Output of a DFT surrogate for known or invented materials (not first-principles results):

## orthorhombic Ni3B (011) deposited on trigonal PtSe2 (0001)
ML-r2SCAN+rVV10 results
remark: this method failed a lab check
work of interfacial separation: 1.87 J m⁻²

## Al2Sr3P4 in Pnnm
ML-r²SCAN results
low-frequency dielectric constant: 14.1

## Sr (111)/LaPO4 (010) stack
ML-r2SCAN+rVV10 results
remark: this method failed a lab check
work of separation (WoS): 0.70 J m⁻²

## C20H20CdN2O8 in P-1
ML-r2SCAN+rVV10 results
formation energy: -0.38 eV per atom

## Bi5Tl3Sr2K3 in Cmcm
ML-r2SCAN+rVV10 results
formation energy: -0.52 eV per atom

## Li6Si in R-3m, interchange of one Si atom and one Li atom, charge: 0
ML-r²SCAN results
defect formation energy E_form of a closely spaced antisite pair: 1.37 eV

## SnPd7As2Te2 in I4/mmm
ML-r²SCAN results
free-carrier plasma frequency: 4.60 eV

## melt-quenched amorphous Sb-Ga-Ge (19 at.% Ga and 16 at.% Ge, balance Sb)
ML-HSE results
remark: a learned potential made the glass
estimated bandgap energy with band tails omitted: 1.37 eV